Neural-network predictions for possibly hypothetical materials (not simulated directly):

With ML-r2SCAN meta-GGA, we obtain for Y3Sc2Nb9AlAuC10 (C2/m) a plasma frequency of 2.26 eV. With ML-r2SCAN meta-GGA, we obtain for cobalt manganese sulfide (Co₃Mn₃S₈) (R3̄m) a plasma frequency of 1.76 eV. Calculations on lanthanum vanadium selenide (LaV₄Se₅) (P4/mmm) with ML-r2SCAN meta-GGA yield a plasma frequency of 1.47 eV. With an ML model of the bands' velocities (r2SCAN, with PBEsol's spin-orbit correction), we obtain for the Ti-Ir compound TiIr₃ (R3̄m) a plasma energy in r2SCAN of 4.83 eV.